Machine-learning estimates, not calculations

We ran ML-r2SCAN+rVV10 on P6/mmm YSi2(10-11) on Pm-3m SrZrO3(100) (remark: this method failed a lab check: work of separation) and found that its interfacial work of separation is 0.96 J/m^2. When R-3m SrCN2(01-12) on Ibam Ba2ZnAs2(010) is calculated with ML-r2SCAN+rVV10, the interfacial work of separation is 0.5 J/m^2. We ran ML-r2SCAN+rVV10 on a film of Li2Te(110) (Fm-3m) on CdS(110) (F-43m) and found that its interfacial work of separation is 0.45 J/m^2. We ran ML-r2SCAN+rVV10 on R-3m RbSmO2(10-14) on P-3m1 La2O3(0001) and found that its interfacial work of separation is 0.88 J/m^2. When Pd(111) on a Si-terminated CoSi(111) substrate is calculated with ML-r2SCAN+rVV10 (remark: this method has passed no lab check, and failed one on pairs that react), the interfacial work of separation is 3.98 J/m^2. When I4/mmm CaO2(001) on Pm-3m K3OI(100) is calculated with ML-r2SCAN+rVV10, the interfacial work of separation is 0.81 J/m^2. When P6/mmm YGa2(10-11) on R-3m Sr3V2O8(01-12) is calculated with ML-r2SCAN+rVV10 (remark: this method failed a lab check: work of separation), the interfacial work of separation is 1.04 J/m^2. We ran ML-r2SCAN+rVV10 on a film of Mo(110) (Im-3m) on CaSO4(001) (Cmcm) (remark: this method failed a lab check: work of separation) and found that its interfacial work of separation is 0.62 J/m^2. When a film of Ti5Si3(10-10) (P63/mcm) on W(100) (Pm-3n) is calculated with ML-r2SCAN+rVV10, the interfacial work of separation is 5.24 J/m^2. We ran ML-r2SCAN+rVV10 on P4/mmm TiAl(110) on I4/mmm Y2BiO2(001) and found that its interfacial work of separation is 2.12 J/m^2. We ran ML-r2SCAN+rVV10 on a film of LaH2(111) (Fm-3m) on Mg3Sb2(0001) (P-3m1) (remark: this method failed a lab check: work of separation) and found that its interfacial work of separation is 1.22 J/m^2. We ran ML-r2SCAN+rVV10 on Li(110) on a Ta-terminated tungsten carbide-type TaN(10−12) substrate (remark: this method has passed no lab check, and failed one on pairs that react) and found that its interfacial work of separation is 2.22 J/m^2. When a film of TaN(11-20) (P-62m) on NbRh3(111) (Pm-3m) is calculated with ML-r2SCAN+rVV10, the interfacial work of separation is 3.11 J/m^2. We ran ML-r2SCAN+rVV10 on a film of SrBi2O4(100) (C2/m) on BaSnF6(01-12) (R-3) and found that its interfacial work of separation is 0.27 J/m^2. When a film of Ti2O(01-11) (P-3m1) on Pd(100) (Fm-3m) is calculated with ML-r2SCAN+rVV10, the interfacial work of separation is 4.5 J/m^2. When P4/mmm CuAu(101) on R-3m RbHoSe2(0001) is calculated with ML-r2SCAN+rVV10 (remark: this method failed a lab check: work of separation), the interfacial work of separation is 0.34 J/m^2.